Estimates, from a fitted model

# ML-estimated formation enthalpy [eV atom⁻¹]; ML-estimated Debye temperature Θ_D [kelvins]; ML-estimated melting point [K]; ML-estimated Hill shear modulus [gigapascals]; ML-estimated volume per atom V₀ [Å³/atom]
Pb9Sc8O24 [No. 167] -2.49, 355, 1700, 62, 13.39
Mn0.33Sb0.67O2 -1.75, 423, 1600, 57, 12.02
TlI3 -0.34, 92.1, 490, 5.8, 41.3
AsF3 [No. 178] -2.18, 184, 300, 6.9, 16.53
MgTeO3 -1.97, 383, 1300, 40.7, 13.49
Al4Si3 [No. 166] -0.04, 498, 1000, 44.2, 19.26
Ho2Mo3N6 -1.10, 530, 2300, 139, 11.60
Zn3Bi2Cl12 -1.18, 165, 570, 8.7, 27.0